Surrogate-model predictions

Q: What does surrogate HSE give for a pair made of a substitutional Ga impurity at the Al site and a substitutional Si impurity at the N site (Ga_Al–Si_N) in wurtzite AlN (space group P6₃mc)?
A: The pair binding energy for Fermi level at the valence band maximum (positive = bound) is 0.94 eV.

Q: What does ML-HSE give for diffusion of Si-site N via Si vacancies in 4H-SiC (charge state -1)?
A: The migration barrier is 6.73 eV.

Q: What does estimated HSE give for a pair made of a substitutional Ag impurity at the Si site and a substitutional La impurity at the Si site (Ag_Si–La_Si) in β-Si₃N₄ (remark: shallow levels aren't counted)?
A: The (0/+) donor level above the valence band is 0.57 eV.

Q: What does surrogate HSE give for a pair made of a substitutional Mn impurity at the Ga site and an O interstitial (Mn_Ga–Oᵢ) in monoclinic Ga₂O₃?
A: The pair binding energy for (Mn_Ga–Oᵢ)[3-] from Mn_Ga[-] + Oᵢ[2-] (positive = bound) is -0.49 eV.